Estimates from a network trained on simulations for real and hypothetical materials (not first-principles results)

With ML-r2SCAN+rVV10, we obtain for Ti$_2$PSe$_2$ [P-62m] an estimated bandgap energy of 0.00 eV. With ML-r2SCAN with HSE06 band edges, we obtain for the Ge (110)/Ti$_2$Pd interface (remark: this method failed a lab check) an n-SBH of 0.50 eV. Calculations on Ti16Zn3Co25Ir9 [C2] with ML-r²SCAN yield an E$_{form}$ of -0.45 eV/atom. With ML-r2SCAN+rVV10, we obtain for amorphous Al42Hf38La20 oxide (remark: a learned potential made the glass) a ΔE$_f$ of -3.56 eV/atom. With ML-r²SCAN, we obtain for CeFeGe$_3$ [I4mm] a ρ(300 K) of 42.8 micro-ohm cm. Calculations on BaNbV$_3$B$_2$ [P-62m] with ML-r²SCAN yield an estimated bandgap energy of 0.00 eV. With ML-r2SCAN with HSE06 band edges, we obtain for TiSb on diamond(001) (remark: this method failed a lab check) an n-SBH of 3.87 eV. With ML-r2SCAN+rVV10 with HSE06 band edges, we obtain for an Au atom occupying a Zn lattice site ($\mathrm{Au_{Zn}}$) in ZnCdTe$_2$ [R3m] (remark: further charges may be stable) a (+/0) donor level above the valence band of 0.04 eV. With ML-r²SCAN, we obtain for Ag2Mo3Te3O16 [C2] a B$_0$ of 42.6 GPa. Calculations on the (001) surface of Y$_3$CuHg$_2$Ir$_2$ [Immm] with ML-r²SCAN yield a work function of 3.35 eV. Calculations on the Si impurity in Pd at T = 600 K with ML-r²SCAN yield an intergranular segregation free energy of -0.94 eV. Calculations on P6/mmm ScB2(10-11) on Fm-3m SrSe(100) with ML-r2SCAN+rVV10 with HSE06 band edges (remark: this method failed a lab check) yield an n-SBH of 0.55 eV. Calculations on the (10-11) surface of WRe$_2$Os$_2$C [P-6m2] with ML-r²SCAN yield a specific surface energy of 3.62 J/m2. Calculations on the (021) surface of Sr$_2$Pd$_3$Sn$_5$ [Ibam] with ML-r²SCAN yield a work function of 3.86 eV. Calculations on Pd (001) in contact with Sn-terminated CaSnO$_3$ (010) with ML-r2SCAN+rVV10 with HSE06 band edges yield an n-SBH of 1.91 eV. With ML-r²SCAN, we obtain for Y$_3$Mg$_{14}$SiNiAu$_3$ [P-3m1] an estimated bandgap energy of 0.00 eV.